Estimates for ideal, clean interfaces

| crystal | functional | remark | work of separation [J/m²] |
|---|---|---|---|
| Pnma PtSi(100) on R-3m RbSmO2(0001) | estimated r²SCAN+rVV10 | this method failed a lab check: work of separation | 0.79 |
| Ti-ended Mn5Si3-type Ti<sub>5</sub>Si<sub>3</sub>(0001)–Pt(001) interface | estimated r²SCAN+rVV10 | this method has passed no lab check, and failed one on pairs that react | 5.86 |
| Fm-3m Ag(110) on P4/nmm InBi(001) | estimated r²SCAN+rVV10 | - | 1.05 |
| Ti<sub>3</sub>InN(100) on top of P<sub>2</sub>O<sub>5</sub>(100) | estimated r²SCAN+rVV10 | this method failed a lab check: work of separation | 0.6 |
| lithiophosphate-type Li<sub>3</sub>PO<sub>4</sub>(110)–Ce(001) interface | estimated r²SCAN+rVV10 | this method failed a lab check: a work of adhesion's change between two substrates | 0.71 |
| Hf<sub>2</sub>Si(001) on top of Ca<sub>3</sub>GeO(121) | estimated r²SCAN+rVV10 | this method failed a lab check: work of separation | 1.3 |
| monoclinic MoO<sub>2</sub>(010) on top of IrF<sub>3</sub>(0001) | estimated r²SCAN+rVV10 | this method failed a lab check: work of separation | 1.5 |
| HoTe(100) on top of YGa<sub>2</sub>(11-20) | estimated r²SCAN+rVV10 | - | 1.37 |